Estimates from a network trained on simulations for known or invented materials (not simulated directly):

rubidium manganese chloride (Rb2Mn3Cl8) (space group R-3m, No. 166); ML-HSE06; electronic part of the relative permittivity (ε_el) 2.6
La-Ir-Zn compound La3IrZn2 (space group Cmce, No. 64); ML-r2SCAN; plasma frequency 2.9 eV